- monolayer GaS on a TiSe₂ electrode: ML-r2SCAN+rVV10 with HSE06 band edges (remark: this method failed a lab check) Schottky barrier height for electrons 1.86 eV
- monolayer MoSSe (Se side down) on a NbS₂ electrode: ML-r2SCAN+rVV10 Wad (unrelaxed) 0.36 J/m^2
- β-Al0.75Ga1.25O3/β-Al0.75In0.25GaO3 on β-Al0.75In0.5Ga0.75O3(−201): an ML model of a dielectric-dependent hybrid with spin–orbit coupling (remark: this method failed a lab check) valence-band offset (β-Al₀.₇₅Ga₁.₂₅O₃ minus β-Al₀.₇₅In₀.₂₅GaO₃) -0.09 eV
- tetragonal Ba₅OS₄ (I4): ML-r2SCAN+rVV10 (remark: without LO-TO splitting) highest optical phonon frequency at Γ 261 cm-1
- trigonal Ga₂Zn₂Si₃Se (P3̄m1): ML-r2SCAN and r2SCAN+rVV10 high-frequency dielectric constant 11.5
- Li₃P(0001) [P6₃/mmc] with a TaNi₃(100) [Pmmn] overlayer: ML-r2SCAN+rVV10 (remark: this method failed a lab check) interfacial work of separation 1.69 J/m^2
- SnNb2O6 (C2/c), In on Sn's site, in the growth that favours it most: ML-r2SCAN with HSE06 band edges (remark: further charges may be stable) defect formation enthalpy with the Fermi energy at midgap 0.98 eV
- amorphous In₀.₅₆Sn₀.₂₇Al₀.₁₇O₁.₆₄: ML-r2SCAN+rVV10 (remark: a learned potential made the glass) material density 6.31 g cm⁻³
- amorphous Sc51Y49 oxide: ML-r2SCAN with HSE06's shift (remark: a learned potential made the glass; this method failed a lab check) predicted Tauc gap energy ET 5.38 eV
- Zn7In8Al8PtO32 (Fmm2), (113) surface: ML-r2SCAN IP 5.26 eV
- (001) orthorhombic Tl₂Au₃K₃ surface (Cmcm): ML-RPBE RPBE-calculated nitrogen adsorption energy ΔE_N* 1.74 eV
- Ba3Fe2ZrTi2Ge2N6 (P4/nmm), (103) surface: ML-PBEsol electron work function 2.78 eV
- (101̄7) rhombohedral AcKTe₂ surface (R3̄m), from the bulk band edges: ML-r2SCAN+rVV10 IP 4.75 eV
- orthorhombic Cs₃AsSe₄ (Pnma): ML-r2SCAN average linear thermal expansion coefficient at 300 K 30.6 ppm/°C
- β-Al₀.₂₅In₀.₅Ga₁.₂₅O₃/β-Al₀.₇₅In₀.₂₅GaO₃ heterojunction, coherently strained to (2̄01)-oriented β-In₀.₂₅Ga₁.₇₅O₃: an ML model of a dielectric-dependent hybrid with spin–orbit coupling (remark: this method failed a lab check) conduction-band offset (β-Al₀.₇₅In₀.₂₅GaO₃ minus β-Al₀.₂₅In₀.₅Ga₁.₂₅O₃) 0.47 eV
- trigonal Ag₂BaSe₂ (P3̄m1): ML-r2SCAN+rVV10 predicted band-gap energy 1.06 eV